Estimated by a model fitted to DFT

With ML-predicted HSE06, we obtain for the Se-Ca pair (Se_O–Ca_Hf) in o-HfO2 (Pca21) (remark: shallow levels aren't counted) a (−3/−4) thermodynamic transition level above the valence band edge of 6.02 eV.
Calculations on the Li-Fe pair (Li_Al–Fe_Al) in corundum (Al2O3) with estimated HSE06 (remark: shallow levels aren't counted) yield a (+3/+2) thermodynamic transition level above the valence band edge of 0.08 eV.